Surrogate-model predictions

estimated HSE06 gives an Ag-vacancy complex (AgSi–VSi) in diamond cubic elemental silicon (space group Fd-3m, no. 227) (remark: shallow levels aren't counted) a (1−/2−) CTL above the VBM of 1.1 eV.
ML-predicted HSE06 gives substitutional C on the Si site complexed with substitutional Ca on the Si site (CSi–CaSi) in α-quartz silicon dioxide (space group P3_221, no. 154) (remark: shallow levels aren't counted) a (2+/1+) CTL above the VBM of 0.44 eV.
surrogate HSE06 predicts that substitutional Te on the O site complexed with a Hf interstitial (Te_{O}–Hf_{i}) in m-hafnium dioxide (remark: shallow levels aren't counted) has a (2−/3−) CTL above the VBM of 5.56 eV.
ML-predicted HSE06 predicts that a Cl interstitial complexed with a F interstitial (Cl_{i}–F_{i}) in β-gallia (remark: shallow levels aren't counted) has a (0/1−) CTL above the VBM of 3.31 eV.
ML-HSE06 gives substitutional Be on the Al site complexed with a Cu interstitial (Be_{Al}–Cu_{i}) in α-aluminium oxide (remark: shallow levels aren't counted) a (2+/1+) CTL above the VBM of 1.18 eV.
ML-estimated HSE06 predicts that a Cu interstitial complexed with a H interstitial (Cu_{i}–H_{i}) in α-gallium(III) nitride (remark: shallow levels aren't counted) has a (2+/0) CTL above the VBM of 2.14 eV.
surrogate HSE06 predicts that substitutional Zn on the C site complexed with a Cl interstitial (Zn_{C}–Cl_{i}) in 4H-carborundum (space group P6_3mc, no. 186) (remark: shallow levels aren't counted) has a (2+/1+) CTL above the VBM of 0.24 eV.
ML-estimated HSE06 gives substitutional B on the In site complexed with substitutional Mg on the In site (BIn–MgIn) in bixbyite indium sesquioxide (space group Ia-3, no. 206) (remark: shallow levels aren't counted) a (0/1−) CTL above the VBM of 1.21 eV.
ML-predicted HSE06 predicts that a H interstitial complexed with a N interstitial (H_{i}–N_{i}) in 2H-aluminium nitride (remark: shallow levels aren't counted) has a (2+/1+) CTL above the VBM of 0.83 eV.
ML-predicted HSE06 predicts that substitutional Mg on the Si site complexed with substitutional Sn on the Hf site (MgSi–SnHf) in zircon-type hafnium orthosilicate (remark: shallow levels aren't counted) has a (1+/0) CTL above the VBM of 0.7 eV.
surrogate HSE06 gives substitutional Y on the Si site complexed with a missing N atom (YSi–VN) in sinoite (disilicon dinitride oxide) (remark: shallow levels aren't counted) a (1−/2−) CTL above the VBM of 4.84 eV.
ML-predicted HSE06 gives an As substitutional complexed with a Sb substitutional (AsC–SbC) in diamond (carbon) (remark: shallow levels aren't counted) a (1+/0) CTL above the VBM of 3.8 eV.